TaKN2 (P4/nmm), vacancy on the N sublattice / ML-r2SCAN with HSE06 band edges (remark: further charges may be stable) / transition level above valence band (+1/0) 2.20 eV
P3121 BaZnO2(10-10) on C2/c Y2SiO5(10-1) / ML-r2SCAN+rVV10 (remark: this method failed a lab check) / work of separation 1.74 J/m²
stack with a mixed oxide of gadolinium (75%) and magnesium (25%) between amorphous SiO2 and amorphous HfO2 / ML-r²SCAN (remark: a learned potential made the glass; this method failed a lab check; the HfO2 is largely crystalline) / threshold shift -0.439 V
ZnBa2Si (P2_1/m) / ML-GGA-PBEsol / estimated band gap 0.00 eV